Machine-learning estimates, not calculations

crystal; method; remark; result
NdMg2 (110) [Fd-3m] on top of magnesium chloride (0001) [P-3m1]; estimated r2SCAN+rVV10; this method failed a lab check: work of separation; separation work 0.24 J m-2
P42/mnm RuO2(100) on P-31m Ta2N(10-10); estimated r2SCAN+rVV10; -; separation work 4.1 J m-2
Ba3SnO (100) [Pm-3m] on top of BaAgP (10-10) [P63/mmc]; estimated r2SCAN+rVV10; this method failed a lab check: work of separation; separation work 0.95 J m-2
TmMg (100) [Pm-3m] on top of gallium phosphide (110) [F-43m]; estimated r2SCAN+rVV10; this method failed a lab check: work of separation; separation work 2.57 J m-2
zirconia (110) [Pca21] on top of disilicon dinitride oxide (110) [Cmc21]; estimated r2SCAN+rVV10; -; separation work 2.63 J m-2
cadmium sulfide (100) [F-43m] on top of indium monosulfide (100) [Pnnm]; estimated r2SCAN+rVV10; -; separation work 0.24 J m-2
P-6m2 MoC(11-20) on C2/m Ni3Sn4(100); estimated r2SCAN+rVV10; -; separation work 4.21 J m-2
R-3m Bi2Te3(0001) on R-3m RbLaSe2(0001); estimated r2SCAN+rVV10; -; separation work 0.24 J m-2
Hf(0001) on AlN(10−10) (wurtzite structure); estimated r2SCAN+rVV10; this method failed its lab check; ideal work of separation (W_sep) 2.84 J m-2
zinc (0001)/calcium fluoride (110) (fluorite type) stack; estimated r2SCAN+rVV10; this method failed a lab check: a work of adhesion's change between two substrates; ideal work of separation (W_sep) 0.48 J m-2
Pm-3m HoTl(111) on Fm-3m LiBr(100); estimated r2SCAN+rVV10; this method failed a lab check: work of separation; separation work 0.46 J m-2
yttrium disilicide (101) [I41/amd] on top of ThGe (100) [Fm-3m]; estimated r2SCAN+rVV10; -; separation work 1.53 J m-2